At the ML-DFT-r2SCAN level, ScZrN2 (11-20) (R-3m, No. 166) shows a surface energy of 2.1 J/m².
At the ML-r2SCAN+rVV10 level, the (01-1) surface of NaMg14TaS9O7 (P-1) shows a surface energy of 0.8 J/m².